Estimates for ideal, clean interfaces

Calculations on Al(001) on LaAlO3(10−14) (rhombohedral perovskite structure) with ML-estimated r2SCAN+rVV10 (remark: this method failed a lab check: a work of adhesion's change between two substrates) yield a work of separation of 1.27 J/m^2.